ML-DFT-r2SCAN gives CdZn2O3 (Cc) (at 300 K) a phonon frequency at which cumulative κ_lat reaches 50% of the total of 50.9 1/cm. ML-DFT-r2SCAN gives Zn2CaBSi (No. 44) a maximum ρλ over the transport axes of 35.8 ×10⁻¹⁶ Ω m². ML-DFT-r2SCAN gives Sr4MgGe4IrRu (No. 25) an optical absorption per unit volume of a small spherical particle in water between 700 and 1350 nm of 6.55 μm²/μm³. ML-r2SCAN shifted to the HSE06 gap gives RbCs2AsS4 (I-42m) an ideal solar cell efficiency η (thickness L = 0.5 μm, direct absorption) of 0.6 %.